Values estimated by a neural network for possibly hypothetical materials.

Formula; Theory; Remark; ρ [g/cm^3]
amorphous ZrO2–TeO2 (77 mol% ZrO2, 23 mol% TeO2); ML-r2SCAN+rVV10; a learned potential made the glass; 5.4
amorphous Si30Se43S27 (at.%); ML-r2SCAN+rVV10; a learned potential made the glass; 2.8
amorphous Al68Y32 (at.%); ML-r2SCAN; a learned potential made the glass; 3.8
amorphous TeO2–SiO2 (80 mol% TeO2, 20 mol% SiO2); ML-r2SCAN+rVV10; a learned potential made the glass; 5.1
amorphous (Nb2O5)0.399(SiO2)0.476(MgO)0.126; ML-r2SCAN+rVV10; a learned potential made the glass; 3.5
amorphous Co37Zr18Fe6B39 (at.%); ML-r2SCAN; a learned potential made the glass; 7.2
amorphous (TeO2)0.43(ZnO)0.31(SiO2)0.18(HfO2)0.08; ML-r2SCAN+rVV10; a learned potential made the glass; 5.3
amorphous (ZrO2)0.726(TiO2)0.221(Nb2O5)0.053; ML-r2SCAN+rVV10; a learned potential made the glass; 5.2
amorphous Al0.43Si0.41Ca0.16O0.65N0.65; ML-r2SCAN+rVV10; a learned potential made the glass; 3.0
amorphous (Ta2O5)0.465(Al2O3)0.289(TeO2)0.158(SiO2)0.088; ML-r2SCAN+rVV10; a learned potential made the glass; 6.0
amorphous Zr52Ni48 (at.%); ML-r2SCAN; a learned potential made the glass; 7.5
amorphous B10Te53S37 (at.%); ML-r2SCAN+rVV10; a learned potential made the glass; 4.4